# Properties predicted by machine learning for possibly hypothetical materials (not first-principles results)

La₄WBi₂ (space group I4/mmm) was studied in ML-r2SCAN+rVV10, where its hydrostatic bulk modulus equals 55 GPa.

VF4 (space group P-3m1) was studied in ML-r²SCAN, where its hydrostatic bulk modulus equals 20 GPa.

Within ML-r2SCAN+rVV10, Hf₃GeSe₆S₃ (space group P-1) is found to have a hydrostatic bulk modulus of 24 GPa.

Al₄V₄Cr₃Fe₃Ru₂ (space group P-3m1) was studied in ML-r²SCAN, where its hydrostatic bulk modulus equals 154 GPa.